Estimated by a model fitted to DFT

hexagonal CaP(10-10) deposited on α-SrTa2O6(100)
functional: surrogate r²SCAN+rVV10
work of separation: 1.4 J/m^2

orthorhombic YCuS2(100) deposited on TiO2(100) [P42/mnm]
functional: surrogate r²SCAN+rVV10
work of separation: 0.83 J/m^2

P63mc Ru7B3(0001) on Fm-3m Cs2TeCl6(111)
functional: surrogate r²SCAN+rVV10
remark: this method failed a lab check: work of separation
work of separation: 1.24 J/m^2

delafossite PtCoO2(11-20) deposited on tetragonal Sn(101)
functional: surrogate r²SCAN+rVV10
work of separation: 2.13 J/m^2

trigonal AgScSe2(0001) deposited on orthorhombic La3TaO7(110)
functional: surrogate r²SCAN+rVV10
work of separation: 1.62 J/m^2

D03 LaMg3(110) deposited on hexagonal NbB2(10-11)
functional: surrogate r²SCAN+rVV10
work of separation: 2.61 J/m^2

orthorhombic Ta5B6(111) deposited on hexagonal Co(0001)
functional: surrogate r²SCAN+rVV10
work of separation: 3.99 J/m^2

I4/mcm Hf2Si(101) on I4/mmm SrGa4(103)
functional: surrogate r²SCAN+rVV10
work of separation: 2.52 J/m^2

orthorhombic Cu2SnTe3(121) deposited on NaCl-type ThSe(100)
functional: surrogate r²SCAN+rVV10
work of separation: 1.13 J/m^2

tetragonal PbTiO3(100) deposited on orthorhombic SrSnO3(001)
functional: surrogate r²SCAN+rVV10
work of separation: 1.61 J/m^2

hexagonal LaCu2(10-11) deposited on rhombohedral RbDyO2(10-14)
functional: surrogate r²SCAN+rVV10
remark: this method failed a lab check: work of separation
work of separation: 1.23 J/m^2

P63mc MoN(11-20) on P3121 GeO2(10-10)
functional: surrogate r²SCAN+rVV10
remark: this method failed a lab check: work of separation
work of separation: 3.3 J/m^2